Estimates, from a fitted model

# ML-estimated bulk modulus [gigapascals]; ML-estimated elastic modulus [GPa]; ML-estimated thermal conductivity [W/(cm K)]
SrBr0.06N1.94O6 (Pa-3, #205) 34.0, 32.8, 0.020
C1 Mn2 177, 256, 0.14
I3 K1 Zn1 12.5, 15.8, 0.0048
Na3In3Sb4Se6S6 27.7, 33.2, 0.0075
C4 Co2 Ge3 Ti6 181, 248, 0.20
Mg0.7Sb2Fe0.3O4 57, 66, 0.024
Fe1 H6 Sr2 (Fm-3m, #225) 52, 90, 0.030
SrPt3B 154, 169, 0.35
EuTe2SO10 62, 82, 0.027
Au3 B1 Y1 132, 102, 0.22
Fe0.28Al0.72F3 65, 130, 0.053
DyGeORu2 163, 197, 0.11
Ce4 O4 Si3 94, 133, 0.024
Ag11Ru2 117, 107, 0.31
K3LaO4·6H2O 27.8, 34.8, 0.013
Mn2 O7 Re2 178, 195, 0.052
Ba1 Se3 Zr1 61, 67, 0.0079
Cd1 F8 Rh2 51, 64, 0.024
Ca2.41Tm2.59Ge4 67, 105, 0.08
S1 Sb1 (Fm-3m, #225) 37.3, 44.5, 0.013
I1 Zn1 19.5, 24.1, 0.026
Cu2 Ga1 Mn1 108, 114, 0.47
Pd4 Pt7 Si4 Tb1 205, 174, 0.12
Nb3Rh0.08Au0.92 203, 202, 0.09
Ga2 In1 Tb2 (Cmmm, #65) 70, 100, 0.12
Li2PdO3 106, 140, 0.056
Al1 Cl5 Li1 Rb1 14.6, 19.3, 0.0072
Bi2 S2 Sr1 42.0, 48.2, 0.046
C1 Mo1 351, 546, 1.3
Al2 Hf1 O5 182, 261, 0.074
BaSnTeSe3.6O2.4 30.6, 40.8, 0.009
LuInFe4 122, 151, 0.12